Approximate values from a learned model for possibly hypothetical materials.

hafnium digermanide contact on gallium nitride (10-10) by ML-r²SCAN => interface energy 0.45 J/m²
nickel monoboride contact on zinc telluride (110) by ML-r²SCAN => interface energy 1.11 J/m²
ZrRu contact on zinc sulfide (110) by ML-r²SCAN => interface energy 0.36 J/m²
Pd3Sn contact on aluminum nitride (10-10) by ML-r²SCAN => interface energy 2.27 J/m²
TaNi2 contact on gallium arsenide (001) by ML-r²SCAN => interface energy 1.10 J/m²
IrGe contact on diamond (001) by ML-r²SCAN => interface energy 3.95 J/m²
nickel monoboride contact on indium phosphide (001) by ML-r²SCAN => interface energy 0.85 J/m²
ZrNi2Si2 on Ge(001) by ML-r²SCAN => interface energy 1.16 J/m²
V3Ge contact on AlGaSb2 (001) by ML-r²SCAN => interface energy 1.12 J/m²
Ca5Sb3 contact on aluminum phosphide (110) by ML-r²SCAN => interface energy 0.36 J/m²
dinickel germanide contact on zinc oxide (000-1) by ML-r²SCAN => interface energy 1.50 J/m²
cadmium contact on gallium nitride (10-10) by ML-r²SCAN => interface energy 1.35 J/m²
VPt contact on silicon (111) by ML-r²SCAN => interface energy 0.00 J/m²
scandium monoselenide contact on AlGaAs2 (110) by ML-r²SCAN => interface energy 0.14 J/m²
rhenium diboride contact on β-Ga2O3 (100) by ML-r²SCAN => interface energy 1.92 J/m²
YC2 on β-Ga2O3(100) by ML-r²SCAN => interface energy -2.21 J/m²
ScGa3 contact on Ga2AsSb (001) by ML-r²SCAN => interface energy 0.45 J/m²
Ca5Si3 contact on germanium (001) by ML-r²SCAN => interface energy -0.25 J/m²
molybdenum contact on aluminum nitride (0001) by ML-r²SCAN => interface energy 2.90 J/m²
ErGa2 contact on α-Ga2O3 (0001) by ML-r²SCAN => interface energy -2.01 J/m²
ScPd2Ga contact on β-Ga2O3 (100) by ML-r²SCAN => interface energy -1.73 J/m²
sodium contact on zinc oxide (000-1) by ML-r²SCAN => interface energy -0.59 J/m²
scandium monosilicide contact on N-terminated diamond (001) by ML-r²SCAN => interface energy 1.35 J/m²
lanthanum pentanickel contact on α-Ga2O3 (0001) by ML-r²SCAN => interface energy -1.66 J/m²
MoRh3 contact on gallium nitride (0001) by ML-r²SCAN => interface energy 1.39 J/m²
lanthanum dicarbide contact on zinc sulfide (001) by ML-r²SCAN => interface energy -1.19 J/m²
La2Ni3 contact on 6H-SiC (000-1) by ML-r²SCAN => interface energy 0.85 J/m²
TiZn2 contact on AlGaN2 (000-1) by ML-r²SCAN => interface energy -0.11 J/m²
lutetium monosilicide contact on aluminum antimonide (110) by ML-r²SCAN => interface energy 0.57 J/m²
Ni2Ga3 contact on AlGaAs2 (110) by ML-r²SCAN => interface energy 1.16 J/m²
RuB2 on InAlP2(110) by ML-r²SCAN => interface energy 1.33 J/m²
YZn12 contact on gallium arsenide (001) by ML-r²SCAN => interface energy 0.61 J/m²